compound  method  remark  predicted Eg (with band tails) [eV]
melt-quenched amorphous silicon yttrium aluminum oxynitride (Y/(Si+Y+Al) = 0.24, Al/(Si+Y+Al) = 0.18, N/(N+O) = 0.27)  ML-r²SCAN  a learned potential made the glass  3.67